Formula  Space group  System  Functional  Remark  Result
orthorhombic Ca2SnBi5  Cmmm  -  ML-r2SCAN+rVV10  -  heat of formation -0.4 eV per atom
Cu3Au(111)–single-layer SnO interface  -  -  ML-r2SCAN+rVV10 with HSE06 band edges  this method failed a lab check  Schottky barrier Φ_n 1.5 eV
Hf2Co2SnTe  P-4m2  at 300 K  ML-r2SCAN+rVV10  -  isotope-pure lattice thermal conductivity (LTC) 20 W/m-K
fcc Cu(110)/monoclinic LaTaO4(001), lattice match 2  -  -  ML-r2SCAN+rVV10  this method failed a lab check  work of separation 1.1 J/m2